Properties predicted by machine learning for known or invented materials (not first-principles results)

With ML-DFT (r2SCAN), we obtain for monoclinic Ga4La3ClO10 (space group C2, #5) a summed IR intensity ΣI_IR of 11975 km/mol.

Calculations on monoclinic Zn2CdSe3 (space group Cc, #9) with ML-r²SCAN+rVV10 and r²SCAN yield a summed IR intensity ΣI_IR of 995 km/mol.

With ML-DFT (r2SCAN), we obtain for rhombohedral CsZn2BO3Br2 (space group R32, #155) a summed IR intensity ΣI_IR of 4070 km/mol.

Calculations on orthorhombic InSbTe3 (space group Pnma, #62) with ML-r²SCAN+rVV10 and r²SCAN yield a summed IR intensity ΣI_IR of 1189 km/mol.

Calculations on orthorhombic β-lithium metaaluminate with ML-DFT (r2SCAN) yield a summed IR intensity ΣI_IR of 2183 km/mol.

With ML-DFT (r2SCAN), we obtain for tetragonal AlGaCoO4 (space group P4_122, #91) a summed IR intensity ΣI_IR of 4789 km/mol.

Calculations on Y3CrO6 (space group R-3) with ML-r²SCAN+U and HSE06 yield a summed IR intensity ΣI_IR of 8367 km/mol.

Calculations on Zn3Ga2S6 (space group R3) with ML-DFT (r2SCAN) yield a summed IR intensity ΣI_IR of 3312 km/mol.

With ML-DFT (r2SCAN), we obtain for trigonal V5Rb3O14 (space group P31m, #157) a summed IR intensity ΣI_IR of 29125 km/mol.

With ML-DFT (r2SCAN), we obtain for rhombohedral SnTaP3O12 (space group R3c, #161) a summed IR intensity ΣI_IR of 20380 km/mol.

With ML-r²SCAN+rVV10 and r²SCAN, we obtain for monoclinic ScBr3 (scandium(III) bromide) (space group C2/m, #12) a summed IR intensity ΣI_IR of 928 km/mol.

Calculations on monoclinic Al2InBiS6 (space group C2/c, #15) with ML-r²SCAN+rVV10 and r²SCAN yield a summed IR intensity ΣI_IR of 5872 km/mol.

With ML-DFT (r2SCAN), we obtain for RuAu2S2N2O15 (space group P-1) a summed IR intensity ΣI_IR of 18841 km/mol.

Calculations on CaMg5Se6 (space group C2/m) with ML-DFT (r2SCAN) yield a summed IR intensity ΣI_IR of 5270 km/mol.

Calculations on rhombohedral CaFeHfP3O12 (space group R3c, #161) with ML-r²SCAN+U and HSE06 yield a summed IR intensity ΣI_IR of 19458 km/mol.

With ML-r²SCAN+rVV10 and r²SCAN, we obtain for TlTmTe2 (space group R-3m) a summed IR intensity ΣI_IR of 741 km/mol.